{"compound": "Ti9Sn2Si2N6", "space_group": "P-3m1", "method": "ML-r2SCAN meta-GGA", "B0 [GPa]": 182}
{"compound": "Ba2RhTaO6", "space_group": "Fm-3m", "system": "tantalum–barium anti-site defect pair, charge: 0", "method": "ML-r2SCAN meta-GGA", "site-exchange energy for two neighboring atoms [eV]": 7.48}
{"compound": "InAs0.375P0.625/In0.9375Al0.0625As0.5Sb0.5 on AlAs0.25Sb0.75(110)", "method": "ML-HSE06 + SOC", "remark": "this method failed a lab check", "conduction band offset (In0.9375Al0.0625As0.5Sb0.5 relative to InAs0.375P0.625) [eV]": 0.25}
{"compound": "monolayer WSSe (Se side down) on Ni(111)", "method": "ML-r2SCAN+rVV10 with HSE06 band edges", "remark": "this method failed a lab check", "ΦBn [eV]": 0.95}